# Estimates from a network trained on simulations (not first-principles results)

Formula; Space group; Functional; Result
CaMg3SnN4; #8; ML-r2SCAN; Fröhlich electron-phonon coupling parameter for holes 2.5
ZnW2; #69; ML-r2SCAN; Debye temperature 363 K
LiAlCr2V2O8; #20; ML-r2SCAN+U; hole DOS effective mass 10 m_e
CaTa2O4; #25; ML-r2SCAN+SOC; conduction-band spin-splitting coefficient α 0.237 eV Å